Estimates, from a fitted model

For each compound: ML-estimated Debye temperature [K]; ML-estimated mean atomic volume [Å³]; ML-estimated volume modulus [GPa]
Rb₂PtO₂: 240, 18.90, 64
As₆MnAl₅: 310, 21.9, 66
CoTi₂Se₄: 290, 18.55, 72
Pr3Ni4: 200, 19.62, 73
NiPt₂: 300, 13.78, 247
K₀.₉Cs₀.₁F: 300, 20.1, 30.8
K₃Y₄NiSb₇: 200, 30.4, 38.4
Ge₀.₀₄TePb₀.₉₆: 170, 33.0, 41.0
Ca3MgRuO6 (R-3c): 480, 11.92, 131
Zn₃PbN: 200, 16.33, 71
CaAlNi2: 340, 17.04, 75
Ba₃MgPtO₆: 350, 15.36, 113
BrPTa: 190, 21.8, 41.4
Ca3Si3Bi2O12: 430, 13.27, 91
Rb0.99Sb0.01Ir2Ge9: 260, 20.0, 90
N2Ti2B3: 970, 8.39, 252
LaSi1.91Pt0.09: 370, 21.5, 87
Sr₃Ca₂Al₁₂Ga₂Pt₂: 350, 21.0, 68
Lu₃SbC: 290, 21.0, 98
Lu₃In₇Au₂ (R-3m, #166): 200, 22.6, 77
Re₀.₇₂Cr₀.₂₈: 360, 14.05, 334
Ir₀.₅₈Ru₀.₂₅₂Rh₀.₁₀₈Se₂: 260, 18.60, 133
Fe₃Mo₇B₈: 690, 10.18, 299
MgFeAs₂Pd: 260, 16.51, 87
KOsO3: 410, 12.69, 138
Cd(LuGa)₆: 260, 22.0, 78
SrAs2O6 (P63/mcm): 490, 12.41, 113
YPd2Ga: 230, 18.04, 108
Al₀.₈₅₂₃Ge₀.₀₉₄₇Sb₂Pd: 250, 22.1, 83
Ni21B6Au2: 390, 10.06, 226
Mg0.9Ag0.1Au: 220, 17.69, 87
PrSn₄Ir₂: 240, 21.9, 121